Estimated by a model fitted to DFT

Formula  Theory  Remark  Work of separation [J/m²]
Ga(010) on Ta2O5(110) (B-type pentoxide structure)  estimated r2SCAN+rVV10  this method failed a lab check: a work of adhesion's change between two substrates  0.91
Im-3m Mo(111)/I4/mmm MoSi2(001) interface  estimated r2SCAN+rVV10  -  4.45
RuAl(110) on LaGaO3(120) (orthorhombic perovskite structure)  estimated r2SCAN+rVV10  this method failed a lab check: a work of adhesion's change between two substrates  1.66
I41md NbP(001)/P6422 TaSi2(10-11) interface  estimated r2SCAN+rVV10  -  4.02
YTaO4(010)–NiAl(110) interface  estimated r2SCAN+rVV10  this method failed a lab check: a work of adhesion's change between two substrates  0.68
Pm-3m AuZn(110)/Fm-3m ScN(100) interface  estimated r2SCAN+rVV10  this method failed a lab check: work of separation  1.25
Pm-3m TmTl(110) on P42/mnm GeO2(110)  estimated r2SCAN+rVV10  this method failed a lab check: work of separation  2.32
Pna21 BiInO3(100)/P-4m2 AlInAs2(112) [zincblende (110)] interface  estimated r2SCAN+rVV10  -  1.59
I4/mcm Pt3Ge(101)/P212121 BaSiO3(001) interface  estimated r2SCAN+rVV10  this method failed a lab check: work of separation  1.19
Immm LiC(011)/I4/mmm Bi2O2Se(101) interface  estimated r2SCAN+rVV10  -  0.65
I4/mmm Y2BiO2(001) on Pnnm Pd2B(010)  estimated r2SCAN+rVV10  -  2.75
Im-3m Cs(110) on P63/mmc Zn(0001)  estimated r2SCAN+rVV10  -  0.64
P6/mmm HfB2(10-11) on P63mc BeO(11-20)  estimated r2SCAN+rVV10  this method failed a lab check: work of separation  0.77
I4/mcm Pt3Ge(211) on P63/mmc Mg(0001)  estimated r2SCAN+rVV10  -  3.22
P63/mmc Mg(0001)/Cmcm Hf3AlN(010) interface  estimated r2SCAN+rVV10  -  2.41
P63/mcm Mn5Ge3(10-10) on P63/m Nb3Se4(10-10)  estimated r2SCAN+rVV10  -  1.43